Surrogate-model predictions

Compound & Method & Remark & Work of separation [J/m^2] \\
\hline
P63/mmc La(0001) on Cmcm BaPd(010) & surrogate r2SCAN+rVV10 & - & 1.1 \\
CrB-type NiB (110)/cubic Ge (111) & surrogate r2SCAN+rVV10 & this method failed a lab check: work of separation & 2.4 \\
tetragonal Zr3Te (110)/tetragonal TaAs (103) & surrogate r2SCAN+rVV10 & - & 3.5 \\
P63/mmc TaS2(0001) on F-43m BAs(111)A & surrogate r2SCAN+rVV10 & this method failed a lab check: work of separation & 2 \\
NaCl-type TbAs (100)/orthorhombic Sr3P4 (100) & surrogate r2SCAN+rVV10 & this method failed a lab check: work of separation & 0.9 \\
hexagonal WN (0001)/tetragonal Ta2Si (112) & surrogate r2SCAN+rVV10 & - & 6 \\
I41/amd GdVO4(100) on Fm-3m PbTe(110) & surrogate r2SCAN+rVV10 & - & 0.6 \\
tetragonal KInTe2 (110)/tetragonal PbTiO3 (100) & surrogate r2SCAN+rVV10 & - & 0.5 \\